A fitted model's guesses for known or invented materials.

Within ML-r2SCAN, CoSc16Si15O48 (0 0 1) in P312, #149 is found to have a surface energy σ of 1.38 J/m².
Within ML-r2SCAN+U, CaSi3O6 in P21/c, #14 is found to have a formation energy from the elements of -3.00 eV/atom.
Within ML-r2SCAN+rVV10, Ba2ZnTiS5 in Cmc21 (remark: without LO-TO splitting) is found to have a highest Γ-point phonon frequency of 380 1/cm.
the Si3Co–amorphous SiO2 interface was studied in ML-r2SCAN (remark: a learned potential made the glass), where its W_sep (unrelaxed) equals 0.53 J/m².
1L α-In2Se3 (octahedral In down) in contact with As(0001) was studied in ML-r2SCAN+rVV10, where its Wad (unrelaxed) equals 0.29 J/m².
An isolated Sr solute atom in tungsten was studied in ML-r2SCAN, where its ΔH_sol (elemental solute reference) equals 6.27 eV.
Within ML-G0W0 with spin-orbit coupling, Zr3Cd8Mn4SnTe16 in I-4, #82 is found to have an estimated energy gap of 1.12 eV.
Within ML-HSEsol, Cs2RbNbO4 in Fddd, #70 is found to have an estimated energy gap of 5.31 eV.
Within ML-r2SCAN+rVV10 with HSE06 band edges, Fe(110) on C(111) (diamond structure) is found to have a ΦBn of 3.90 eV.
a-Si–Ba–Zr–O (28.6 at.% Si, 3.4 at.% Ba, 2.4 at.% Zr and 65.5 at.% O) was studied in ML-r2SCAN (remark: a learned potential made the glass), where its static relative permittivity equals 5.64.
A missing Ge atom in Rb2BeGeS4 in I-4, #82 (Δμ at the growth limit of lowest defect ΔHf) was studied in ML-r2SCAN with HSE06 band edges (remark: further charges may be stable), where its midgap formation energy equals 1.91 eV.
P-4m2 InGaSb2(001) [zincblende (100)] on top of Cmcm Ta3N5(110) was studied in ML-r2SCAN+rVV10 (remark: this method failed a lab check), where its ideal work of separation (W_sep) equals 0.79 J/m².
a-Al–Si–Ta–O (17.4 at.% Al, 13.9 at.% Si, 4.3 at.% Ta and 64.5 at.% O) was studied in an ML model of a learned potential, where its volumetric mass density equals 3.19 g/cm3.
Fm-3m NaCl(100) on Fd-3m LaRu2(111) was studied in ML-r2SCAN+rVV10 (remark: this method failed a lab check), where its ideal work of separation (W_sep) equals 0.60 J/m².
Within ML-r2SCAN+rVV10, a-Ti–Hf–Nb–O (13.1 at.% Ti, 10.2 at.% Hf, 8.6 at.% Nb and 68.1 at.% O) (remark: a learned potential made the glass) is found to have a ΔEf of -3.30 eV/atom.
Mg3WO6 in R3, #146 was studied in ML-HSE06, where its estimated energy gap equals 4.86 eV.